Compound & Space group & Theory & Result \\
\hline
Ti2MoSi & Fm-3m & ML-r2SCAN, quasi-harmonic to first order & α$_{V}$/3 at 300 K (r2SCAN) 7 10⁻⁶/K \\
MgSnSb$_{2}$ & No. 122 & ML-r2SCAN+rVV10 & mean linear CTE at 300 K 5 10⁻⁶/K \\
La$_{2}$V$_{2}$GaGe$_{4}$Ir$_{3}$ & No. 146 & ML-r2SCAN, quasi-harmonic to first order & α$_{V}$/3 at 300 K (r2SCAN) 9 10⁻⁶/K \\
B2Mo3O8 & P63mc & ML-r2SCAN+U & mean linear CTE at 300 K 4 10⁻⁶/K \\
Al$_{3}$TlP$_{4}$O$_{16}$ & No. 15 & ML-r2SCAN, quasi-harmonic to first order & α$_{V}$/3 at 300 K (r2SCAN) 6 10⁻⁶/K \\
Ba3Zn3As4 & I-43d & ML-r2SCAN, quasi-harmonic to first order & α$_{V}$/3 at 300 K (r2SCAN) 17 10⁻⁶/K \\
Sc5Si3C & P63/mcm & ML-DFT-r2SCAN & mean linear CTE at 300 K 10 10⁻⁶/K \\
CaAl$_{2}$O$_{4}$ & No. 62 & ML-DFT-r2SCAN & mean linear CTE at 300 K 8 10⁻⁶/K \\
Hf3Mg2In4Co2Cu6 & P4332 & ML-r2SCAN, quasi-harmonic to first order & α$_{V}$/3 at 300 K (r2SCAN) 13 10⁻⁶/K \\
YHf$_{2}$ScAs$_{2}$C$_{2}$ & No. 160 & ML-r2SCAN, quasi-harmonic to first order & α$_{V}$/3 at 300 K (r2SCAN) 8 10⁻⁶/K \\
Si$_{2}$B$_{2}$O$_{7}$ & No. 2 & ML-r2SCAN, quasi-harmonic to first order & α$_{V}$/3 at 300 K (r2SCAN) 4 10⁻⁶/K \\
GeZn2Te4 & R-3m & ML-r2SCAN+rVV10 & mean linear CTE at 300 K 15 10⁻⁶/K \\
Ca$_{4}$Co$_{3}$Po$_{4}$Se$_{3}$ & No. 1 & ML-DFT-r2SCAN & mean linear CTE at 300 K 15 10⁻⁶/K \\
Ag$_{2}$HgGeTe$_{4}$ & No. 82 & ML-r2SCAN, quasi-harmonic to first order & α$_{V}$/3 at 300 K (r2SCAN) 7 10⁻⁶/K \\
Mn$_{2}$FeMo$_{2}$Pb & No. 121 & ML-r2SCAN, quasi-harmonic to first order & α$_{V}$/3 at 300 K (r2SCAN) 11 10⁻⁶/K \\
Tm$_{2}$S$_{3}$ & No. 12 & ML-r2SCAN+rVV10, quasi-harmonic to first order & α$_{V}$/3 at 300 K (r2SCAN) 10 10⁻⁶/K \\
Y$_{3}$In$_{7}$Ga$_{6}$O$_{24}$ & No. 214 & ML-r2SCAN, quasi-harmonic to first order & α$_{V}$/3 at 300 K (r2SCAN) 7 10⁻⁶/K \\
ScAlSi3 & P6122 & ML-r2SCAN, quasi-harmonic to first order & α$_{V}$/3 at 300 K (r2SCAN) 12 10⁻⁶/K \\
HfGeO$_{4}$ & No. 141 & ML-DFT-r2SCAN & mean linear CTE at 300 K 3 10⁻⁶/K \\
SrFe$_{2}$O$_{4}$ & No. 36 & ML-r2SCAN+U & mean linear CTE at 300 K 9 10⁻⁶/K \\
TaCo3 & P63/mmc & ML-r2SCAN, quasi-harmonic to first order & α$_{V}$/3 at 300 K (r2SCAN) 10 10⁻⁶/K \\
Fe$_{7}$BN$_{8}$ & No. 8 & ML-DFT-r2SCAN & mean linear CTE at 300 K 4 10⁻⁶/K \\
NaNpO$_{4}$ & No. 12 & ML-r2SCAN+U & mean linear CTE at 300 K 19 10⁻⁶/K \\
SrP$_{2}$ & No. 139 & ML-DFT-r2SCAN & mean linear CTE at 300 K 19 10⁻⁶/K \\
RhTiSbO$_{6}$ & No. 102 & ML-r2SCAN, quasi-harmonic to first order & α$_{V}$/3 at 300 K (r2SCAN) 4 10⁻⁶/K \\
Na$_{3}$NbO$_{4}$ & No. 12 & ML-r2SCAN, quasi-harmonic to first order & α$_{V}$/3 at 300 K (r2SCAN) 22 10⁻⁶/K \\
Zr$_{5}$C$_{3}$As$_{2}$ & No. 166 & ML-r2SCAN, quasi-harmonic to first order & α$_{V}$/3 at 300 K (r2SCAN) 7 10⁻⁶/K \\
MgZn$_{2}$SeO$_{6}$ & No. 15 & ML-r2SCAN, quasi-harmonic to first order & α$_{V}$/3 at 300 K (r2SCAN) 7 10⁻⁶/K \\
GaIn & P63/mmc & ML-r2SCAN, quasi-harmonic to first order & α$_{V}$/3 at 300 K (r2SCAN) 22 10⁻⁶/K \\
CaPtIn$_{2}$ & No. 63 & ML-DFT-r2SCAN & mean linear CTE at 300 K 15 10⁻⁶/K \\
La6ZnAl5 & Cmmm & ML-r2SCAN, quasi-harmonic to first order & α$_{V}$/3 at 300 K (r2SCAN) 13 10⁻⁶/K \\
Mg$_{3}$TeO$_{6}$ & No. 148 & ML-r2SCAN, quasi-harmonic to first order & α$_{V}$/3 at 300 K (r2SCAN) 9 10⁻⁶/K \\